At the ML-r2SCAN+rVV10 with HSE06 band edges level, SrZnF4(001)/PbBi2S4(001) shows a valence offset (film less substrate) of -4.03 eV.
At the ML-r2SCAN level, SrZnOSe (No. 36) shows a mean electron mass of 0.242 m_e.
According to ML-HSE06 with spin-orbit coupling where it matters, averaged at 300 K, over all directions, Sr2MgTe3 (No. 62) has a mean hole mass in HSE06 of 0.75 mₑ.
At the ML-r2SCAN+rVV10 level, amorphous Si85Ca9B6 oxide (remark: a learned potential made the glass) shows a Young's modulus of 63 GPa.
At the ML-r2SCAN+rVV10 with HSE06 band edges level, P-4m2 InGaP2(112) [zincblende (110)] on Fd-3m Si(100), fit 2 shows a valence offset (film less substrate) of -0.26 eV.
At the ML-r2SCAN+rVV10 level, the (100) Te2P4SeS3 surface (No. 31) shows a surface energy of 0.22 J/m2.
At the ML-r2SCAN level, Zn2Ga4Se5S3 (No. 4) shows a bulk modulus of 43.6 GPa.
At the ML-r2SCAN level, the (110) surface of LiWSbO6 (Pbcn) (from the bulk band edges) shows an ionization energy of 8.56 eV.
According to ML-HSE06, Sr4NbAlGe3O12 (No. 3) has an estimated band gap of 2.39 eV.
At the ML-r2SCAN+rVV10 level, a-Al0.63Y0.24Ta0.13O1.011N0.413 (remark: a learned potential made the glass) shows a Young's modulus of 143 GPa.
At the ML-r2SCAN level, the Br impurity in Pd at T = 800 K shows a free energy of segregation to grain boundaries of -0.73 eV.
At the ML-r2SCAN level, the (103) BiISe surface (No. 139) shows a surface energy of 0.15 J/m2.
According to ML-r2SCAN, SrNbVO6 (No. 123) has a shear modulus of 73 GPa.
At the ML-r2SCAN+rVV10 level, Sc3GaS6 (No. 36) shows a mean lattice thermal conductivity with one isotope of each element at 300 K by the Boltzmann equation in r2SCAN of 3.07 W/(m K).
At the ML-HSE06+SOC level, the junction between InP and In0.4375Al0.5625As0.25Sb0.75, pseudomorphic on GaAs(001) (remark: this method failed a lab check) shows a hole barrier from the first layer into the second of -1.13 eV.
At the ML-r2SCAN level, crystalline W3Ti/a-HfO2 (remark: a learned potential made the glass) shows a unrelaxed work of separation of 3.39 J/m².
At the ML-r2SCAN level, CaLaCo2N2 (No. 115) shows an energy of formation of -0.79 eV/atom.
According to ML-r2SCAN, the (201) Cd2Ge2Sb3P surface (No. 5) has an ionization energy of 4.80 eV.
At the ML-r2SCAN+rVV10 level, K3Na3In2Te4Se2 (No. 166) shows a static permittivity of 9.5.
At the ML-HSE06 level, a N-for-Te substitution in Cu2ZnSiTeS3 (No. 8) (remark: further charges may be stable) shows a transition level above valence band (0/-1) of 0.06 eV.
According to ML-HSE06+SOC, In0.125Ga0.875As/MgS0.5Se0.5 on In0.1875Al0.8125P(001) (remark: this method failed a lab check) has a hole barrier from the first layer into the second of 2.10 eV.
According to ML-r2SCAN, Ac3Al2RhO9 (No. 164) has a hole mass of 3.5 m_e.
At the ML-PBEsol level, Ti7Ta(CO3)16 (P-1) shows a phonon-limited resistivity at 300 K of 90 μΩ cm.
At the ML-r2SCAN level, Ca6UAl5N8 (No. 160) shows a phonon-limited resistivity at 300 K of 51 μΩ cm.
According to ML-r2SCAN+rVV10 with HSE06 band edges, ZnO(0001)A/Bi2Te3(0001) has a valence offset (film less substrate) of -1.42 eV.
At the ML-HSE06 level, a Mg-for-Al substitution in Al2O3 (No. 12) (remark: further charges may be stable) shows a transition level above valence band (0/-1) of 0.62 eV.
At the ML-r2SCAN+rVV10 level, the (010) K7Bi7MoSe17 surface (No. 7) shows a surface energy of 0.36 J/m2.
At the ML-r2SCAN level, W3AlC (No. 221) shows an energy of formation of 0.12 eV/atom.
According to ML-r2SCAN, Mo3Mg/a-HfO2 (remark: a learned potential made the glass) has a unrelaxed work of separation of 2.29 J/m².
At the ML-r2SCAN+rVV10 level, amorphous Mo62Nb20Hf18 oxide (remark: a learned potential made the glass) shows a formation energy of -2.62 eV/atom.
At the ML-r2SCAN+rVV10 with HSE06 band edges level, Bi2TeO5(100)/Ge(110) shows a valence offset (film less substrate) of -2.63 eV.
According to ML-r2SCAN, Sc8AsW3Se4 (Cm) has an estimated band gap of 0.00 eV.